# Values estimated by a neural network

LaScSe3 in I212121, No. 24, 300 K / ML-r2SCAN+rVV10 / frequency below which heat is carried (90%) 144 cm-1